# Estimates from a network trained on simulations for possibly hypothetical materials (not first-principles results)

amorphous GeSiTeSe (atomic ratio Ge:Si:Te:Se = 39:8:16:37) was studied in an ML model of a learned potential, where its ρ_mass equals 4.6 g/cm3.
Within an ML model of a learned potential, amorphous S45La30Al25 oxynitride with 21% N is found to have a ρ_mass of 4.3 g/cm3.